* In2CrF5 [P-1], (010) surface: ML-r2SCAN+U surface energy σ 0.17 J m⁻²
* Al2SbTe [P-3m1], (10-11) surface: ML-r2SCAN+rVV10 surface energy σ 0.63 J m⁻²